Machine-learning estimates, not calculations

RuAl(110) [Pm-3m]/KLaTe2(10-14) [R-3m] stack by ML-estimated r²SCAN+rVV10 (remark: this method failed a lab check: work of separation) => work of interfacial separation 1.35 J/m2
C2/m Nb6C5(110) on Pmc21 ScAlN2(100) [wurtzite (11-20)] by ML-estimated r²SCAN+rVV10 (remark: this method failed a lab check: work of separation) => work of interfacial separation 2.11 J/m2
R-3 BaSnF6(11-20) on P42/mnm CoF2(110) by ML-estimated r²SCAN+rVV10 => work of interfacial separation 0.85 J/m2
Cu(100) [Fm-3m]/Ba5Sb4(100) [Cmce] stack by ML-estimated r²SCAN+rVV10 (remark: this method failed a lab check: work of separation) => work of interfacial separation 1.65 J/m2
TaB2(10-12) [P6/mmm]/TaMoN(001) [P4/nmm] stack by ML-estimated r²SCAN+rVV10 => work of interfacial separation 3.14 J/m2
CaSnO3(001) [Pnma]/CdCN2(11-20) [R-3m] stack by ML-estimated r²SCAN+rVV10 => work of interfacial separation 1.33 J/m2
TaRu(101) [P4/mmm]/YZn(110) [Pm-3m] stack by ML-estimated r²SCAN+rVV10 => work of interfacial separation 3.26 J/m2
Ta(100) [Im-3m]/NiGe(101) [Pnma] stack by ML-estimated r²SCAN+rVV10 => work of interfacial separation 4.4 J/m2
Y(0001) on LaOCl(001) (matlockite structure) by ML-estimated r²SCAN+rVV10 (remark: this method failed a lab check: a work of adhesion's change between two substrates) => work of separation (WoS) 0.76 J/m2
I4/mcm CuAl2(110) on R-3m YOF(0001) by ML-estimated r²SCAN+rVV10 (remark: this method failed a lab check: work of separation) => work of interfacial separation 0.45 J/m2
Fd-3m YPt2(100) on P-4m2 AlInAs2(001) [zincblende (100)] by ML-estimated r²SCAN+rVV10 (remark: this method failed a lab check: work of separation) => work of interfacial separation 2.17 J/m2
I4/mcm Ir3Si(110) on P63/mmc Ru(10-11) by ML-estimated r²SCAN+rVV10 => work of interfacial separation 5.77 J/m2
Im-3m Mo(110) on R-3m RbHoSe2(10-14) by ML-estimated r²SCAN+rVV10 (remark: this method failed a lab check: work of separation) => work of interfacial separation 1.41 J/m2
InTe(111) [Fm-3m]/BaAl2O4(0001) [P6_322] stack by ML-estimated r²SCAN+rVV10 (remark: this method failed a lab check: work of separation) => work of interfacial separation 0.71 J/m2
FeAs2(010) [Pnnm]/InGaN2(010) [Pmc2_1] [wurtzite (10-10)] stack by ML-estimated r²SCAN+rVV10 => work of interfacial separation 1.12 J/m2
Nb3Sn(110) [Pm-3n]/ZrRu(110) [Pm-3m] stack by ML-estimated r²SCAN+rVV10 => work of interfacial separation 3.96 J/m2